A fitted model's guesses for materials that may not exist:

With ML-r2SCAN, we obtain for hexagonal Dy3WO6(TiO3) [P63] (remark: without LO-TO splitting) a highest-frequency Γ mode without LO–TO splitting of 834 1/cm.

Calculations on orthorhombic Cs2NdCl5 [Pnma] with ML-r2SCAN+rVV10 (remark: without LO-TO splitting) yield a highest-frequency Γ mode without LO–TO splitting of 254 1/cm.

Calculations on trigonal Mn9AlGa2 [P-31m] with ML-r2SCAN (remark: without LO-TO splitting) yield a highest-frequency Γ mode without LO–TO splitting of 287 1/cm.

With ML-r2SCAN+rVV10, we obtain for orthorhombic zinc(II) bromide [Ibam] (remark: without LO-TO splitting) a highest-frequency Γ mode without LO–TO splitting of 239 1/cm.

Calculations on monoclinic MgZrF6·5H2O [C2] with ML-PBEsol+U (remark: without LO-TO splitting) yield a highest-frequency Γ mode without LO–TO splitting of 3522 1/cm.

With ML-r2SCAN, we obtain for orthorhombic Y2MnAg [Fddd] (remark: without LO-TO splitting) a highest-frequency Γ mode without LO–TO splitting of 185 1/cm.

With ML-HSEsol, we obtain for tetragonal Ni9AlSb2 [P4/mmm] (remark: without LO-TO splitting) a highest-frequency Γ mode without LO–TO splitting of 343 1/cm.

With ML-r2SCAN+U, we obtain for rhombohedral ZnNiCo3O8 [R-3m] (remark: without LO-TO splitting) a highest-frequency Γ mode without LO–TO splitting of 650 1/cm.

Calculations on monoclinic K2Fe(SO4)F3 [P21/m] with ML-r2SCAN+U (remark: without LO-TO splitting) yield a highest-frequency Γ mode without LO–TO splitting of 1229 1/cm.

With ML-r2SCAN, we obtain for rhombohedral silver gallate [R-3m] (remark: without LO-TO splitting) a highest-frequency Γ mode without LO–TO splitting of 673 1/cm.

With ML-r2SCAN, we obtain for triclinic LiCu3W4O16 [P1] (remark: without LO-TO splitting) a highest-frequency Γ mode without LO–TO splitting of 941 1/cm.

Calculations on monoclinic Y2CuAu3 [Cm] with ML-r2SCAN (remark: without LO-TO splitting) yield a highest-frequency Γ mode without LO–TO splitting of 176 1/cm.

Calculations on GaIrSe3 [Pnma] with ML-r2SCAN (remark: without LO-TO splitting) yield a highest-frequency Γ mode without LO–TO splitting of 282 1/cm.

Calculations on monoclinic silver diphosphide [C2/m] with ML-r2SCAN (remark: without LO-TO splitting) yield a highest-frequency Γ mode without LO–TO splitting of 484 1/cm.

With ML-r2SCAN, we obtain for triclinic BaY3F11 [P-1] (remark: without LO-TO splitting) a highest-frequency Γ mode without LO–TO splitting of 478 1/cm.

Calculations on NbSCl3 [Cmcm] with ML-r2SCAN+rVV10 (remark: without LO-TO splitting) yield a highest-frequency Γ mode without LO–TO splitting of 502 1/cm.

With ML-r2SCAN+U, we obtain for monoclinic CaMn2O3 [P21/m] (remark: without LO-TO splitting) a highest-frequency Γ mode without LO–TO splitting of 521 1/cm.

With ML-r2SCAN+U, we obtain for BiMn3(MoO3)4 [C2] (remark: without LO-TO splitting) a highest-frequency Γ mode without LO–TO splitting of 678 1/cm.

Calculations on tetragonal SrCuGe [P4/nmm] with ML-r2SCAN+rVV10 (remark: without LO-TO splitting) yield a highest-frequency Γ mode without LO–TO splitting of 204 1/cm.

With ML-r2SCAN, we obtain for monoclinic CuMgGaSe3 [Cm] (remark: without LO-TO splitting) a highest-frequency Γ mode without LO–TO splitting of 314 1/cm.

Calculations on Sr2TaMoO6 [C2/m] with ML-r2SCAN+U (remark: without LO-TO splitting) yield a highest-frequency Γ mode without LO–TO splitting of 824 1/cm.

With ML-r2SCAN+rVV10, we obtain for trigonal CsScP2Se6 [P312] (remark: without LO-TO splitting) a highest-frequency Γ mode without LO–TO splitting of 498 1/cm.

With ML-r2SCAN, we obtain for monoclinic KTaO4 [C2/c] (remark: without LO-TO splitting) a highest-frequency Γ mode without LO–TO splitting of 999 1/cm.

With ML-r2SCAN+U, we obtain for orthorhombic ZnSrPt2O6 [Cmmm] (remark: without LO-TO splitting) a highest-frequency Γ mode without LO–TO splitting of 705 1/cm.